* GeSi4H2F in C2/m: ML-HSE06 predicted band gap E_g 1.96 eV
* Mn11Sc8(101) in Pnma: ML-r2SCAN surface energy σ 1.52 J m-2
* η-carbide-type Ti4Ir2O: ML-r2SCAN K_0 219 GPa
* VPtSi in Pnma, neutral vanadium vacancy (Vac_{V}), V-rich conditions: ML-r2SCAN defect formation enthalpy ΔH_f 1.92 eV
* HfMgIn2F8 in Cmcm: ML-r2SCAN+rVV10 modulus of rigidity 16.5 GPa
* Cs3Zn6Po6Sb4As11 in R-3m: ML-r2SCAN+rVV10 α_V/3 at 300 K 11.7 10⁻⁶/K
* Mg3La2Ag3IrF18 in Pm: ML-PBE0 formation energy from the elements -3.02 eV per atom
* PtTe–1L ZrS2 interface: ML-r2SCAN+rVV10 with HSE06 band edges (remark: this method failed a lab check) E_c − E_F at the interface 0.29 eV